Calculated results with some random noise added

According to approximate r2SCAN, migration of the Pt interstitial in 3C-SiC (q=+2) has a migration barrier (in all three dimensions) of 2 eV.

At the approximate HSE06 level, Ge on Zr's site next to Sc on Zr's site in monoclinic ZrO2 (space group P21/c) shows a transition level above valence band (0/-1) of 1.36 eV.

According to approximate HSE06, the (H_i + V_Ga) complex in GaAs (remark: v_Ga–H_i can rearrange into a lower defect; v_Ga can rearrange into a lower defect) has a binding energy (positive if they attract) (v_Ga(-3) + H_i(+1) → v_Ga–H_i(-2)) of 2.58 eV.

According to approximate HSE06, the (Li_i + La_Hf) complex in m-HfO2 (remark: the host may rearrange around La_Hf(+1)) has a binding energy (positive if they attract) (La_Hf(+1) + Li_i(+1) → La_Hf–Li_i(+2)) of 0.28 eV.

At the approximate HSE06 level, the (Ti_Al + Ca_Al) complex in α-Al2O3 shows a binding energy (positive if they attract) (Ca_Al(-1) + Ti_Al(-1) → Ca_Al–Ti_Al(-2)) of -0.66 eV.

At the approximate HSE06 level, the (Fe_Ga + F_O) complex in β-Ga2O3 (space group C2/m) shows a transition level above valence band (+2/+1) of 0.86 eV.

At the approximate HSE06 level, the (Zn_Ga + N_O) complex in InGaZnO4 (space group P2/m) (an ordered alloy) (remark: the host may rearrange around N_O–Zn_Ga(+2)) shows a transition level below conduction band (+2/-1) of 0.99 eV.

At the approximate HSE06 level, Mg on Ga's site next to P on N's site in wurtzite GaN (space group P63mc) (remark: Mg_Ga–P_N can rearrange into a lower defect) shows a binding energy (positive if they attract) (Mg_Ga(-1) + P_N(0) → Mg_Ga–P_N(-1)) of 0.32 eV.

At the approximate HSE06 level, the (V_N + B_Al) complex in AlN (remark: B_Al–v_N(-3) can rearrange into a lower defect; B_Al–v_N can rearrange into a lower defect) shows a transition level below conduction band (-1/-3) of 0.08 eV.

According to approximate HSE06, the (W_Hf + N_O) complex in HfZrO4 (space group Pc) (an ordered alloy) (remark: some electrons of N_O–W_Hf(-4) may be the host's own; some electrons of W_Hf(-3) may be the host's own; a level of N_O–W_Hf may be missing) has a binding energy (positive if they attract) (N_O(-1) + W_Hf(-3) → N_O–W_Hf(-4)) of 0 eV.

At the approximate HSE06 level, B on Si's site next to B on Si's site in diamond cubic Si (space group Fd-3m) shows a transition level below conduction band (0/-2) of 0.97 eV.